Crystal; Space group; Case; Theory; Remark; Result
Ni2HfGa; Fm-3m; -; ML-PBEsol+SOC; -; electrical resistivity at 300 K 65 uOhm cm
Sr2Cu3Al; P63/mmc; -; ML-r²SCAN; -; predicted band gap 0.00 eV
ruthenium aluminide (110) bonded to spinel-type zinc aluminate (001); -; -; ML-r2SCAN+rVV10 with HSE06 band edges; -; Schottky barrier to the conduction band 2.51 eV
Ca2MgBi2; Cmc21; -; ML-r2SCAN and r2SCAN+rVV10; -; static dielectric constant κ 18.9
Ti-Sc-Ta-Hf-O glass (cation ratio Ti:Sc:Ta:Hf = 44:36:16:4); -; -; ML-r2SCAN+rVV10; a learned potential made the glass; ΔE_form -3.45 eV per atom
Pmn21 AgCd2GaS4(010) on Cmc21 K2S3(010); -; -; ML-r2SCAN+rVV10 with HSE06 band edges; -; valence band step from the substrate to the film -0.48 eV
R-3m NaLuS2(10-14) on Fm-3m SrTe(100); -; -; ML-r2SCAN+rVV10; this method failed a lab check; ideal work of separation (W_sep) 0.56 J/m2
alpha-PbO2-type zinc difluoride; -; -; ML-r²SCAN; -; effective mass (holes) 3.9 m_e
Ge/AlSb on GaAs(110); -; -; ML-HSE06+SOC; this method failed a lab check; conduction band step from the first layer to the second layer -0.26 eV
Ca3W2O9; R-3c; point defect Ir_Ca, in the growth that favours it most; ML-r2SCAN with HSE06 band edges; further charges may be stable; E_form (E_F at midgap) 1.64 eV
SrVO2(SeO3)Cl; Pbca; point defect Cl_i; ML-HSE; further charges may be stable; charge-state transition level (0/−) referenced to the VBM 2.60 eV
Tm5CaY6; Immm; -; ML-r²SCAN; -; Drude plasma frequency 2.17 eV